Every entry in this file is a machine-learned estimate of what the listed functional would return, not a calculated or measured result. Some random noise has been added.

In ML-predicted HSE, the neutral-interstitial binding energy associated with a monovacancy with four Sb substituted in its first shell in germanium with an interstitial O atom attached is about 0.88 eV.
We consider Pd(111) bonded to tungsten carbide-structured MoC(10-10) with an amount of S equivalent to 0.92 ML in between (remark: not checked against measurements), for which the ML-predicted r²SCAN work of adhesion (energy per area to part the interface into relaxed surfaces, leaving the impurity where the energy is lower) is about 1.4 J/m².
The ML-predicted HSE prediction for the binding energy (positive if they attract) (between neutral defects) of the H–Be complex (H_{i}–Be_{Zn}) in zinc telluride (F-43m, no. 216) is 0.8 eV.
For a film of Ru(0001) on lithium niobate-structured LiTaO<sub>3</sub>(10-10) with 10.7 F atoms per square nanometre at the interface (remark: this method failed a lab check: a work of adhesion's change between two substrates), the interfacial work of separation (both surfaces relaxed, impurity retained by the one that binds it more strongly) at the ML-predicted r2SCAN+rVV10 level of theory is about 1.6 J/m².
Evaluating the E_bind (neutral pair from neutral constituents, positive if bound) for the O_{i}–v_{Hf} center in ordered Hf0.5Zr0.5O2 (No. 7, ordered alloy) with ML-predicted HSE gives 3.1 eV.
With exchange and correlation described by ML-predicted r²SCAN, the minimum segregation energy (interface minus semiconductor interior, at the most favourable site) for one Cr atom in an interstitial position at the interface of Si(001) with an overlayer of Nb<sub>3</sub>Sn (remark: an idealized interface) is -2.8 eV.
With exchange and correlation described by ML-predicted r²SCAN, the work of adhesion (energy per area to part the interface into relaxed surfaces, leaving the impurity where the energy is lower) for Sc(0001) on CrB-structured VB(111) with O at a dose of 1.1e15 cm^-2 where the two meet (remark: not checked against measurements) is 2.2 J/m².
The entry for a Pt dopant on a Cd site next to interstitial H (Pt_Cd–H_i) in CdTe records the ML-predicted HSE pairing energy for neutral defects (> 0 is attractive) as 2.1 eV.
We consider a film of CuPd(110) on rhombohedral perovskite-structured LaAlO<sub>3</sub>(10-14) with S at an areal density of 9.9 nm^-2 at the interface (remark: this method failed a lab check: a work of adhesion's change between two substrates), for which the ML-predicted r2SCAN+rVV10 relaxed work of separation is about 0.8 J/m².
For Se_O-W_Ti in rutile TiO2 (No. 136), we find the ML-predicted HSE binding energy (positive if they attract) (between neutral defects) to be 0.39 eV.
